Ba4NdCu [P4/mmm] by ML-r²SCAN => Poisson's ratio ν 0.245
Ca2RhInN [P4/mmm] by ML-r²SCAN => small-sphere absorption in water over the 400–700 nm range 29.3 μm²/μm³
Ta3Ti2V7InAu6 [P-31m] by ML-r²SCAN => C11 262 GPa
TlNbF6 [R-3m] by ML-r²SCAN shifted to the HSE06 gap => threshold energy for direct absorption of 10 per micrometer 6.05 eV
LiY2HS3 [Immm] by ML-HSE => predicted smallest same-k valence-to-conduction gap with SOC 2.55 eV
Sc2CoSn2 [C2/m] by ML-r²SCAN => absorptive part ε2 of the complex permittivity for 633 nm light 18.6
Ba3In2TeO9 [Immm] by ML-r²SCAN shifted to the HSE06 gap => refractive index along the c axis at 589 nm 2.07
Pd5Pt4Ga4 [I4/m] by ML-r²SCAN => bare conduction-electron plasma energy Ep 4.37 eV
Cu15Al4CrS20 [I-4] by ML-r²SCAN+rVV10 => E_coh 4.15 eV/atom
RbK2UCl6 [R3] by ML-r²SCAN+U => energy separation to the next valence band of the same spin 0.000 eV
Sc2RuP [Amm2] by ML-r²SCAN => visible light transmittance of a 10 nm film 21.0 %
La2Pd3 [Cmce] by ML-r²SCAN => ρ0 × λ 24.5 ×10⁻¹⁶ Ω m²
BiCuO(PO4) [P-1] by ML-r²SCAN => Pugh's ductility index (B/G) 1.74
HfZnReMg [F-43m] by ML-r²SCAN => predicted fundamental gap including spin–orbit effects 0.00 eV
Sr2ReBiO7 [Cmc21] by ML-r²SCAN => c-axis hole effective mass 3.7 m0
Zn2Ag3Au4 [C2/m] by ML-r²SCAN => small-sphere absorption in water over the 400–700 nm range 28.8 μm²/μm³